Machine-learning estimates, not calculations

Within ML-estimated r2SCAN+rVV10, Ni (100) grown on Mo3Si (100) is found to have a work of separation per unit area of 5.2 J/m².

Within ML-estimated r2SCAN+rVV10, tetragonal PbTiO3 (210) grown on orthorhombic SrZrO3 (001) is found to have a work of separation per unit area of 1.8 J/m².

ScAuSn (110) grown on CuAlSe2 (110) was studied in ML-estimated r2SCAN+rVV10, where its work of separation per unit area equals 1.1 J/m².

TiN(001) on BaO-ended BaSnO3(001) (cubic perovskite structure) was studied in ML-estimated r2SCAN+rVV10 (remark: this method failed a lab check: a work of adhesion's change between two substrates), where its interface separation energy equals 0.9 J/m².

TiN (100) grown on FeNi (101) was studied in ML-estimated r2SCAN+rVV10, where its work of separation per unit area equals 2.4 J/m².

Within ML-estimated r2SCAN+rVV10, Al(111) on N-ended TaN(11−21) (ε-TaN structure) (remark: this method has passed no lab check, and failed one on pairs that react) is found to have an interface separation energy of 2.4 J/m².

Within ML-estimated r2SCAN+rVV10, Ru (0001) deposited on B-type pentoxide-structured Ta2O5 (111) (remark: this method failed a lab check: a work of adhesion's change between two substrates) is found to have an interface separation energy of 1.5 J/m².

Gd2BiO2 (101) grown on ZnSe (110) was studied in ML-estimated r2SCAN+rVV10 (remark: this method failed a lab check: work of separation), where its work of separation per unit area equals 0.6 J/m².

Within ML-estimated r2SCAN+rVV10, Mg2Sn (111) grown on CsPbCl3 (100) is found to have a work of separation per unit area of 0.7 J/m².

R-3m Sb(01-15) on R-3 ZnGeO3(0001) was studied in ML-estimated r2SCAN+rVV10 (remark: this method failed a lab check: work of separation), where its work of separation per unit area equals 0.4 J/m².

InVO4 (010) grown on SiO2 (110) (I-42d) was studied in ML-estimated r2SCAN+rVV10, where its work of separation per unit area equals 2 J/m².

Fm-3m RbI(100) on Im-3 IrAs3(100) was studied in ML-estimated r2SCAN+rVV10, where its work of separation per unit area equals 0.2 J/m².

Within ML-estimated r2SCAN+rVV10, Pd (111) grown on SnO2 (101) (remark: this method failed a lab check: work of separation) is found to have a work of separation per unit area of 2.1 J/m².

Within ML-estimated r2SCAN+rVV10, TiO (001) grown on Ni2Si (100) is found to have a work of separation per unit area of 2.7 J/m².

Pa-3 PdAs2(111) on P63/mmc Os(0001) was studied in ML-estimated r2SCAN+rVV10, where its work of separation per unit area equals 3.4 J/m².

Within ML-estimated r2SCAN+rVV10, RbLaO2 (0001) grown on Rb2S3 (110) is found to have a work of separation per unit area of 0.3 J/m².

TiAl (110) grown on Mg2NF (100) was studied in ML-estimated r2SCAN+rVV10 (remark: this method failed a lab check: work of separation), where its work of separation per unit area equals 1.5 J/m².

ZrSi2 (010) grown on TmAu (110) was studied in ML-estimated r2SCAN+rVV10, where its work of separation per unit area equals 2.9 J/m².

Within ML-estimated r2SCAN+rVV10, CuMnAs (100) grown on PtSe2 (0001) is found to have a work of separation per unit area of 1.1 J/m².

Pt2Ge (11-21) grown on cubic C (100) was studied in ML-estimated r2SCAN+rVV10 (remark: this method failed a lab check: work of separation), where its work of separation per unit area equals 5.1 J/m².

Within ML-estimated r2SCAN+rVV10, I4/mmm NbGa3(001) on Pm-3m TiRe(111) is found to have a work of separation per unit area of 4.3 J/m².

Zr (10-10) grown on TaNi2 (001) was studied in ML-estimated r2SCAN+rVV10, where its work of separation per unit area equals 4.4 J/m².

hexagonal MoTe2 (0001) grown on Ag2BaGeS4 (100) was studied in ML-estimated r2SCAN+rVV10, where its work of separation per unit area equals 0.3 J/m².

Ta4N5 (001) grown on NbC (100) was studied in ML-estimated r2SCAN+rVV10, where its work of separation per unit area equals 2.5 J/m².

I-4m2 KGa3(112) on P4/nmm BaZrN2(001) was studied in ML-estimated r2SCAN+rVV10, where its work of separation per unit area equals 0.9 J/m².

Within ML-estimated r2SCAN+rVV10, Ti (10-10) grown on Zr2Se (010) is found to have a work of separation per unit area of 3.3 J/m².

Ti9Se2 (010) grown on CaMg2N2 (10-11) was studied in ML-estimated r2SCAN+rVV10 (remark: this method failed a lab check: work of separation), where its work of separation per unit area equals 1.7 J/m².

Within ML-estimated r2SCAN+rVV10, Ti3AlN (110) grown on CaCl2 (110) (remark: this method failed a lab check: work of separation) is found to have a work of separation per unit area of 0.8 J/m².

Within ML-estimated r2SCAN+rVV10, YGe (010) grown on ZrGe2 (021) is found to have a work of separation per unit area of 2 J/m².

P42/n Zr3Si(110) on I4/mmm BaO2(001) was studied in ML-estimated r2SCAN+rVV10 (remark: this method failed a lab check: work of separation), where its work of separation per unit area equals 7.4 J/m².

CoPt (100) grown on Nb3Sn (110) was studied in ML-estimated r2SCAN+rVV10, where its work of separation per unit area equals 5 J/m².

Within ML-estimated r2SCAN+rVV10, bcc W (110) grown on LiZn (111) is found to have a work of separation per unit area of 2.9 J/m².